Q: What does ML-DFT (r2SCAN) give for ZnGa2SiO6 [#15] (at a temperature of 300 K)?
A: The lattice thermal conductivity κ_L for 100 nm grains is 2.87 W/(m·K).